ZnTe2F6 (P4_2/mnm), (110) slab, from the bulk band edges
functional: ML-r2SCAN+U
valence band maximum below the vacuum level: 6.5 eV